| Compound | Symmetry | Functional | Remark | Predicted band gap [eV] |
|---|---|---|---|---|
| Al₃GaPb₃O₁₂ | P1̄ | ML-hybrid DFT (HSE06) | - | 2.08 |
| Pd(AsF₄)₂ | C2/m | ML-hybrid DFT (HSE06) | - | 3.56 |
| Mg₂WPd₉ | P4/mmm | ML-hybrid DFT (HSE06) | - | 0.00 |
| Th₂TcMgInS | R3m | ML-hybrid DFT (HSE06) | - | 0.00 |
| La₃(BO₃)Se₃ | P1̄ | ML-hybrid DFT (HSE06) | - | 2.19 |
| CeThFe₂I₁₂ | P1̄ | ML-hybrid DFT (HSE06) | - | 2.45 |
| Ba₂CaSb₂ | P2₁/c | ML-GW (G0W0 from r2SCAN) | - | 2.23 |
| CsAlSi3P4 | P21/m | ML-hybrid DFT (HSE06) | - | 1.87 |
| Ba₂Ra₂V₁₀NiO₃₀ | Pm | ML-hybrid DFT (HSE06) | - | 3.57 |
| RbBaBi | F4̄3m | ML-HSE06 with spin-orbit coupling | - | 0.97 |
| AlNbO₄ | P1 | an ML model of an optimally tuned hybrid with spin-orbit coupling | - | 5.52 |
| Zn₁₆ZrHf₁₅O₄₈ | R3 | ML-hybrid DFT (HSE06) | - | 5.36 |
| BeCu₂Si₂O₇ | P4̄2₁m | ML-hybrid DFT (HSE06) | - | 3.97 |
| CaBiSbTe | P63mc | ML-hybrid DFT (HSE06) | - | 0.66 |
| CaScGa₃O₇ | P1̄ | ML-hybrid DFT (HSE06) | - | 4.91 |
| Sr₂Au₆Sn | P3̄m1 | ML-hybrid DFT (HSE06) | - | 0.00 |
| Mg₁₀In₂Sn₃Au₁₀ | P4/mbm | ML-hybrid DFT (HSE06) | - | 0.00 |
| Cs₃Zr₃Sn₂P₂Se₁₄ | P1̄ | ML-hybrid DFT (HSE06) | - | 1.40 |
| TiAl53 | F-43m | ML-hybrid DFT (HSE06) | - | 0.00 |
| Mg₆AuCd₆Hf₁₂P₂₃ | P1 | ML-HSEsol | - | 0.05 |
| ordered TiGe₀.₅Si₀.₅ | P2₁/m | ML-hybrid DFT (HSE06) | - | 0.00 |
| Ca₂NiWO₆ | P1̄ | ML-hybrid DFT (HSE06) | - | 4.18 |
| TbSmAl2O6 | R32 | ML-hybrid DFT (HSE06) | 4f levels left out | 6.43 |
| Ba2Cs2PdZnF14 | C2/c | ML-hybrid DFT (HSE06) | - | 1.74 |